## Ca₂(Se₂O₅)(SeO₃) (No. 2), calcium-site lanthanum, in the growth that favours it most
ML-r²SCAN with HSE06 band edges results
remark: further charges may be stable
defect formation enthalpy with the Fermi energy at midgap: 0.58 eV

## Zn3ZrO5 (Cmcm), interstitial Cl, in the growth that favours it most
ML-r²SCAN with HSE06 band edges results
remark: further charges may be stable
defect formation enthalpy with the Fermi energy at midgap: 3.90 eV

## Ba₇MgIr₈F₄₈ (No. 1), fluorine self-interstitial, in the growth that favours it most
ML-r²SCAN with HSE06 band edges results
remark: further charges may be stable
defect formation enthalpy with the Fermi energy at midgap: 0.99 eV

## Ba₂V₂O₇ (No. 2), vanadium-site promethium
an ML model of the study of a defect (r²SCAN, against HSE06's band edges) results
remark: further charges may be stable
energy of formation of the defect with the Fermi energy at the gap centre, in the growth limit that favours it: 3.53 eV

## BaTe₄O₉ (No. 15), interstitial hydrogen atom, in the growth that favours it most
ML-r²SCAN with HSE06 band edges results
remark: further charges may be stable
defect formation enthalpy with the Fermi energy at midgap: 0.61 eV

## TiGe₂O₆ (No. 136), interstitial hydrogen atom
an ML model of the study of a defect (r²SCAN, against HSE06's band edges) results
remark: further charges may be stable
energy of formation of the defect with the Fermi energy at the gap centre, in the growth limit that favours it: -0.08 eV

## ordered Ga₀.₇₅Al₀.₂₅N (No. 6), aluminum-site magnesium
an ML model of the study of a defect (r²SCAN, against HSE06's band edges, with one trapped carrier's self-interaction removed) results
remark: further charges may be stable
energy of formation of the defect with the Fermi energy at the gap centre, in the growth limit that favours it: 0.70 eV

## Ca₂Bi₂Se₅ (No. 164), selenium-site fluorine, in the growth that favours it most
ML-r²SCAN+rVV10 with HSE06 band edges results
remark: further charges may be stable
defect formation enthalpy with the Fermi energy at midgap: 1.05 eV

## Na₇Pr₇SiS₁₆ (No. 194), sodium self-interstitial, in the growth that favours it most
ML-r²SCAN+rVV10 with HSE06 band edges results
remark: further charges may be stable
defect formation enthalpy with the Fermi energy at midgap: -0.17 eV

## CuZnGaSe₃ (No. 8), interstitial hydrogen atom, in the growth that favours it most
ML-r²SCAN with HSE06 band edges results
remark: further charges may be stable
defect formation enthalpy with the Fermi energy at midgap: 1.80 eV

## RbPSe2S (Immm), Sb on S's site, in the growth that favours it most
ML-r²SCAN+rVV10 with HSE06 band edges results
remark: further charges may be stable
defect formation enthalpy with the Fermi energy at midgap: 1.68 eV

## SrYSbTe (No. 160), yttrium-site zirconium, in the growth that favours it most
ML-r²SCAN+rVV10 with HSE06 band edges results
remark: further charges may be stable
defect formation enthalpy with the Fermi energy at midgap: 0.41 eV

## alumotantite (AlTaO₄), tantalum vacancy defect
an ML model of the study of a defect (r²SCAN, against HSE06's band edges) results
remark: further charges may be stable
energy of formation of the defect with the Fermi energy at the gap centre, in the growth limit that favours it: 6.44 eV

## CsPN2 (C2/c), N on P's site, in the growth that favours it most
ML-r²SCAN with HSE06 band edges results
remark: further charges may be stable
defect formation enthalpy with the Fermi energy at midgap: 5.68 eV

## Y₂Sc₄C₃S₃ (No. 15), sulfur vacancy defect, in the growth that favours it most
ML-r²SCAN with HSE06 band edges results
remark: further charges may be stable
defect formation enthalpy with the Fermi energy at midgap: 0.20 eV

## Cu₂CdSnSe₂S₂ (No. 42), interstitial hydrogen atom, in the growth that favours it most
ML-r²SCAN with HSE06 band edges results
remark: further charges may be stable
defect formation enthalpy with the Fermi energy at midgap: 1.28 eV